Machine-learning estimates, not calculations

tetragonal PdHg(101) on monoclinic Sc2Si2O7(010) by ML-estimated r2SCAN+rVV10 (remark: this method failed a lab check: work of separation) → interfacial work of separation 0.68 J m⁻²
P-3m1 Ac2O3(0001) on P63/mmc MoTe2(0001) by ML-estimated r2SCAN+rVV10 → interfacial work of separation 0.61 J m⁻²
TiAl(101) on TaC(110) (rock salt structure) by ML-estimated r2SCAN+rVV10 (remark: this method has passed no lab check, and failed one on pairs that react) → interfacial work of separation 4.37 J m⁻²
MAX-phase Ti2GaN(0001) on orthorhombic RuP2(010) by ML-estimated r2SCAN+rVV10 (remark: this method failed a lab check: work of separation) → interfacial work of separation 5.38 J m⁻²
cubic PtSn2(111) on cubic PtAl(111) by ML-estimated r2SCAN+rVV10 → interfacial work of separation 2.21 J m⁻²
cubic CdTe(100) on tetragonal BaZrN2(001) by ML-estimated r2SCAN+rVV10 → interfacial work of separation 0.82 J m⁻²
face-centered cubic Au(100) on rhombohedral RbTbSe2(10-14) by ML-estimated r2SCAN+rVV10 (remark: this method failed a lab check: work of separation) → interfacial work of separation 0.84 J m⁻²
hexagonal WN(10-12) on NaCl-type LiI(110) by ML-estimated r2SCAN+rVV10 (remark: this method failed a lab check: work of separation) → interfacial work of separation 1.09 J m⁻²
rhombohedral YOF(0001) on TiO2(101) [I41/amd] by ML-estimated r2SCAN+rVV10 → interfacial work of separation 0.61 J m⁻²
α-Li2O(111) on CrVO4-type InVO4(010) by ML-estimated r2SCAN+rVV10 → interfacial work of separation 0.57 J m⁻²
Fm-3m Rh(100) on F-43m AlSb(100) by ML-estimated r2SCAN+rVV10 (remark: this method failed a lab check: work of separation) → interfacial work of separation 3.74 J m⁻²
Ni(001)/C-terminated W2C(110) (ζ-Fe2N structure) by ML-estimated r2SCAN+rVV10 (remark: this method has passed no lab check, and failed one on pairs that react) → interfacial work of separation 3.78 J m⁻²
Pm-3n Nb3Pt(100) on P63/mmc Er(10-10) by ML-estimated r2SCAN+rVV10 → interfacial work of separation 3.53 J m⁻²
tetragonal Zr3Te(100) on cubic BaO(100) by ML-estimated r2SCAN+rVV10 (remark: this method failed a lab check: work of separation) → interfacial work of separation 1.54 J m⁻²
orthorhombic GdAlO3(100) on orthorhombic CaTiO3(001) by ML-estimated r2SCAN+rVV10 → interfacial work of separation 3 J m⁻²
hexagonal HfB2(10-11) on orthorhombic PtSi(100) by ML-estimated r2SCAN+rVV10 → interfacial work of separation 3.21 J m⁻²
face-centered cubic Rh(100) on orthorhombic InS(100) by ML-estimated r2SCAN+rVV10 (remark: this method failed a lab check: work of separation) → interfacial work of separation 2.4 J m⁻²
orthorhombic ZrPtGe(001) on tetragonal TiAl(001) by ML-estimated r2SCAN+rVV10 → interfacial work of separation 4.37 J m⁻²
rhombohedral PdCoO2(01-15) on hexagonal TiSe(10-10) by ML-estimated r2SCAN+rVV10 → interfacial work of separation 1.62 J m⁻²
F-43m BeTe(100) on Pca21 HfO2(100) by ML-estimated r2SCAN+rVV10 → interfacial work of separation 1.23 J m⁻²
rhombohedral PdCoO2(01-12) on MoSi2-type OsAl2(101) by ML-estimated r2SCAN+rVV10 (remark: this method failed a lab check: work of separation) → interfacial work of separation 2.65 J m⁻²
P63/mmc Ti(10-11) on Pca21 HfO2(110) by ML-estimated r2SCAN+rVV10 (remark: this method failed a lab check: work of separation) → interfacial work of separation 3.11 J m⁻²
F-43m ScPtSb(110) on Cmc21 Sr2Nb2O7(010) by ML-estimated r2SCAN+rVV10 → interfacial work of separation 0.83 J m⁻²
CaCu5-type YCo5(0001) on rhombohedral MgPSe3(0001) by ML-estimated r2SCAN+rVV10 (remark: this method failed a lab check: work of separation) → interfacial work of separation 1.79 J m⁻²
orthorhombic NiGe(001) on hexagonal ZnO(10-10) by ML-estimated r2SCAN+rVV10 (remark: this method failed a lab check: work of separation) → interfacial work of separation 1.51 J m⁻²
hexagonal MgB2(10-11) on marcasite-type NiSb2(101) by ML-estimated r2SCAN+rVV10 → interfacial work of separation 1.66 J m⁻²
Mo(110)/HfSi2(111) (C49 structure) by ML-estimated r2SCAN+rVV10 (remark: this method has passed no lab check, and failed one on pairs that react) → interfacial work of separation 4.26 J m⁻²
cubic HoTl(110) on cubic ScPdSb(110) by ML-estimated r2SCAN+rVV10 (remark: this method failed a lab check: work of separation) → interfacial work of separation 2.1 J m⁻²
Ni(111)/TiO2-terminated SrTiO3(001) (cubic perovskite structure) by ML-estimated r2SCAN+rVV10 (remark: this method failed a lab check: a work of adhesion's change between two substrates) → interfacial work of separation 1.55 J m⁻²
P63/mmc Ru(0001) on Cmcm AgCuS(001) by ML-estimated r2SCAN+rVV10 (remark: this method failed a lab check: work of separation) → interfacial work of separation 2.71 J m⁻²
P-6m2 GaSe(0001) on I4/mmm Na2HgO2(001) by ML-estimated r2SCAN+rVV10 → interfacial work of separation 0.24 J m⁻²
face-centered cubic Au(110) on cubic PrH2(111) by ML-estimated r2SCAN+rVV10 → interfacial work of separation 2.12 J m⁻²